# Machine-learning estimates for materials that may not exist

## TiB<sub>2</sub>(0001) (P6/mmm)/Te<sub>2</sub>O<sub>5</sub>(001) (P2<sub>1</sub>)
ML-r²SCAN+rVV10 results
remark: this method failed a lab check
work of separation: 4.42 J/m²

## I4/mcm CuAl2(211) on Fd-3m C(110)
ML-r²SCAN+rVV10 results
remark: this method failed a lab check
work of separation: 3.76 J/m²

## BaO(100) (Fm-3m)/ScNiSb(110) (F-43m)
ML-r²SCAN+rVV10 results
remark: this method failed a lab check
work of separation: 1.01 J/m²

## ZnGeO<sub>3</sub>(0001) (R-3)/Bi<sub>2</sub>Te<sub>2</sub>S(0001) (R-3m)
ML-r²SCAN+rVV10 results
remark: this method failed a lab check
work of separation: 0.44 J/m²

## La<sub>2</sub>O<sub>3</sub>(110) (Ia-3)/YOF(100) (P4/nmm)
ML-r²SCAN+rVV10 results
remark: this method failed a lab check
work of separation: 2.08 J/m²

## I4/mmm K2HgO2(001) on F-43m BeSe(111)A
ML-r²SCAN+rVV10 results
remark: this method failed a lab check
work of separation: 0.77 J/m²

## SnSe<sub>2</sub>(0001) (P-3m1)/BiVO<sub>4</sub>(110) (C2/c), coincidence cell 2
ML-r²SCAN+rVV10 results
remark: this method failed a lab check
work of separation: 0.24 J/m²

## Pt<sub>6</sub>Si<sub>5</sub>(001) (P2<sub>1</sub>/m)/CaZrO<sub>3</sub>(100) (Pnma)
ML-r²SCAN+rVV10 results
remark: this method failed a lab check
work of separation: 1.84 J/m²

## PdCoO<sub>2</sub>(01-12) (R-3m)/InGaAs<sub>2</sub>(112) (P-4m2) [zincblende (110)]
ML-r²SCAN+rVV10 results
remark: this method failed a lab check
work of separation: 1.06 J/m²

## Y<sub>2</sub>Ge<sub>2</sub>O<sub>7</sub>(100) (P4<sub>3</sub>2<sub>1</sub>2)/ZrSiSe(001) (P4/nmm)
ML-r²SCAN+rVV10 results
remark: this method failed a lab check
work of separation: 0.44 J/m²

## Au(100) (Fm-3m)/Na<sub>3</sub>As(0001) (P6<sub>3</sub>/mmc)
ML-r²SCAN+rVV10 results
remark: this method failed a lab check
work of separation: 1.11 J/m²

## P4/nmm Bi2OS2(001) on I4/mmm Na4OI2(001)
ML-r²SCAN+rVV10 results
remark: this method failed a lab check
work of separation: 0.31 J/m²

## Mo<sub>3</sub>Si(110) (Pm-3n)/Pb(111) (Fm-3m), coincidence cell 2
ML-r²SCAN+rVV10 results
remark: this method failed a lab check
work of separation: 2.74 J/m²

## SrPd<sub>2</sub>(100) (Fd-3m)/CsPbBr<sub>3</sub>(010) (Pnma), coincidence cell 2
ML-r²SCAN+rVV10 results
remark: this method failed a lab check
work of separation: 1.30 J/m²

## Y<sub>5</sub>Si<sub>3</sub>(10-10) (P6<sub>3</sub>/mcm)/ZrO<sub>2</sub>(110) (P2<sub>1</sub>/c), coincidence cell 2
ML-r²SCAN+rVV10 results
remark: this method failed a lab check
work of separation: 2.04 J/m²

## NbN(10-11) (P-6m2)/HfN(100) (Fm-3m)
ML-r²SCAN+rVV10 results
remark: this method failed a lab check
work of separation: 3.59 J/m²

## Pnma PtSi(100) on Fm-3m MnSe(100)
ML-r²SCAN+rVV10 results
remark: this method failed a lab check
work of separation: 1.36 J/m²

## NbRh<sub>3</sub>(110) (Pm-3m)/Si(111) (Fd-3m), coincidence cell 3
ML-r²SCAN+rVV10 results
remark: this method failed a lab check
work of separation: 4.51 J/m²

## Fm-3m CaF2(110) on Im-3m Cr(100)
ML-r²SCAN+rVV10 results
remark: this method failed a lab check
work of separation: 1.00 J/m²

## KErS<sub>2</sub>(10-14) (R-3m)/WC(11-20) (P-6m2), coincidence cell 2
ML-r²SCAN+rVV10 results
remark: this method failed a lab check
work of separation: 1.58 J/m²

## I4/mmm TiAl3(112) on P-6m2 NbN(10-11)
ML-r²SCAN+rVV10 results
remark: this method failed a lab check
work of separation: 3.52 J/m²

## HfSiO<sub>4</sub>(100) (I4<sub>1</sub>/amd)/Sr<sub>3</sub>P<sub>2</sub>O<sub>8</sub>(0001) (R-3m)
ML-r²SCAN+rVV10 results
remark: this method failed a lab check
work of separation: 0.69 J/m²

## P4/mmm MnPt(001) on Fd-3m ZrMo2(111), fit 3
ML-r²SCAN+rVV10 results
remark: this method failed a lab check
work of separation: 5.15 J/m²

## YB<sub>2</sub>(11-20) (P6/mmm)/Si(100) (Fd-3m), coincidence cell 2
ML-r²SCAN+rVV10 results
remark: this method failed a lab check
work of separation: 2.64 J/m²

## Pd<sub>2</sub>Ge(10-10) (P-62m)/B(10-11) (R-3m)
ML-r²SCAN+rVV10 results
remark: this method failed a lab check
work of separation: 3.26 J/m²

## NbAs<sub>2</sub>(20-1) (C2/m)/Ca<sub>2</sub>Ta<sub>2</sub>O<sub>7</sub>(100) (Fd-3m)
ML-r²SCAN+rVV10 results
remark: this method failed a lab check
work of separation: 0.87 J/m²

## Fdd2 Au2O3(110) on I4/mmm BaO2(001)
ML-r²SCAN+rVV10 results
remark: this method failed a lab check
work of separation: 1.17 J/m²

## TmIn<sub>3</sub>(100) (Pm-3m)/MgSc<sub>2</sub>S<sub>4</sub>(110) (Fd-3m)
ML-r²SCAN+rVV10 results
remark: this method failed a lab check
work of separation: 1.10 J/m²

## ZrSi<sub>2</sub>(021) (Cmcm)/NaAlF<sub>4</sub>(010) (Cmcm)
ML-r²SCAN+rVV10 results
remark: this method failed a lab check
work of separation: 0.21 J/m²

## HoMg(111) (Pm-3m)/BaTe<sub>2</sub>(101) (I4/mcm)
ML-r²SCAN+rVV10 results
remark: this method failed a lab check
work of separation: 2.70 J/m²

## W<sub>5</sub>Si<sub>3</sub>(101) (I4/mcm)/MgAu(111) (Pm-3m)
ML-r²SCAN+rVV10 results
remark: this method failed a lab check
work of separation: 2.71 J/m²

## P-6m2 NbN(10-10) on Fd-3m Si(100)
ML-r²SCAN+rVV10 results
remark: this method failed a lab check
work of separation: 1.83 J/m²